Nb3In on top of GaN(0001) / ML-r2SCAN with HSE06 band edges (remark: this method failed a lab check) / Schottky barrier to the conduction band: 0.65 eV
ZrCr2 on top of AlGaAs2(110) / ML-r2SCAN with HSE06 band edges (remark: this method failed a lab check) / Schottky barrier to the conduction band: 0.68 eV
ErAs on top of AlSb(110) / ML-r2SCAN with HSE06 band edges (remark: this method failed a lab check; 4f levels left out) / Schottky barrier to the conduction band: 1.06 eV
VIr on top of Si(100), with La segregated at the interface / ML-r2SCAN with HSE06 band edges (remark: this method failed a lab check) / Schottky barrier to the conduction band: 0.45 eV
VRh on top of InP(100) / ML-r2SCAN with HSE06 band edges (remark: this method failed a lab check) / Schottky barrier to the conduction band: 0.37 eV
Zr2Co on top of 4H-SiC(0001) / ML-r2SCAN with HSE06 band edges (remark: this method failed a lab check) / Schottky barrier to the conduction band: 1.08 eV
HfRh on ZnO(0001) / ML-r2SCAN with HSE06 band edges (remark: this method failed a lab check) / Schottky barrier to the conduction band: -0.70 eV
CuTe on top of c-BN(110) / ML-r2SCAN with HSE06 band edges (remark: this method failed a lab check) / Schottky barrier to the conduction band: 2.74 eV